Estimates for ideal, clean interfaces

When Fd-3m HfW2(111) on Pm-3m HfIr3(111) is calculated with ML-estimated r2SCAN+rVV10, the work of separation is 6.07 J m⁻².
We ran ML-estimated r2SCAN+rVV10 on cubic CoSi2 (111)/hexagonal ZnS (0001)B (remark: this method failed a lab check: work of separation) and found that its work of separation is 0.96 J m⁻².
We ran ML-estimated r2SCAN+rVV10 on MAX-phase Ti2AlN (0001)/hexagonal NbB2 (0001) and found that its work of separation is 7.32 J m⁻².
We ran ML-estimated r2SCAN+rVV10 on Pm-3m PdCu3(100) on Fm-3m Au(100) and found that its work of separation is 3.2 J m⁻².
When K(110) on MgWO4(−111) (wolframite structure) is calculated with ML-estimated r2SCAN+rVV10 (remark: this method failed a lab check: a work of adhesion's change between two substrates), the work of separation is 0.73 J m⁻².
When tetragonal Nb5Se4 (100)/α-MoGe2 (001) is calculated with ML-estimated r2SCAN+rVV10, the work of separation is 1.83 J m⁻².
We ran ML-estimated r2SCAN+rVV10 on hexagonal Nb3S4 (10-10)/rhombohedral CuInO2 (11-20) (remark: this method failed a lab check: work of separation) and found that its work of separation is 1.59 J m⁻².
When L12 ScRh3 (110)/α-Al (100) is calculated with ML-estimated r2SCAN+rVV10, the work of separation is 5.2 J m⁻².
We ran ML-estimated r2SCAN+rVV10 on orthorhombic Pd2B (110)/hexagonal WC (11-20) and found that its work of separation is 3.13 J m⁻².
When cubic LaRh2 (110)/NaCl-type HoS (100) is calculated with ML-estimated r2SCAN+rVV10, the work of separation is 2.23 J m⁻².
When orthorhombic LiC (011)/antifluorite Be2C (111) is calculated with ML-estimated r2SCAN+rVV10, the work of separation is 0.7 J m⁻².
When fcc Co (111)/TiO2 (101) [P4_2/mnm] is calculated with ML-estimated r2SCAN+rVV10 (remark: this method failed a lab check: work of separation), the work of separation is 1.75 J m⁻².